Estimated by a model fitted to DFT

When the Mo_Ga-In_Ga complex in beta-Ga2O3 (C2/m) is calculated with ML-predicted DFT-HSE06 (remark: shallow levels aren't counted), the transition level below conduction band (+3/+2) is 2.87 eV.
When the O_i-Nb_In complex in c-In2O3 is calculated with ML-DFT-HSE06 (remark: shallow levels aren't counted), the transition level below conduction band (+2/0) is 0.97 eV.
We ran surrogate DFT-HSE06 on the Ni_i-Mg_Ti complex in anatase TiO2 (remark: shallow levels aren't counted) and found that its transition level below conduction band (+2/0) is 2.67 eV.
We ran estimated DFT-HSE06 on the Li_i-Sc_Al complex in alpha-Al2O3 (remark: shallow levels aren't counted) and found that its transition level below conduction band (+2/+1) is 8.11 eV.
We ran ML-DFT-HSE06 on the Li_i-As_O complex in quartz (SiO2) (P3221) (remark: shallow levels aren't counted) and found that its transition level below conduction band (+1/0) is 5.06 eV.
When S on As's site next to interstitial Cu in cubic BAs (F-43m) is calculated with surrogate DFT-HSE06 (remark: shallow levels aren't counted), the transition level below conduction band (+2/0) is 1 eV.
When the P_N-Nb_B complex in hexagonal BN is calculated with ML-predicted DFT-HSE06 (remark: shallow levels aren't counted), the transition level below conduction band (+1/0) is 2.98 eV.
When the K_i-W_Be complex in wurtzite BeO is calculated with ML-predicted DFT-HSE06 (remark: shallow levels aren't counted), the transition level below conduction band (+3/+2) is 5.55 eV.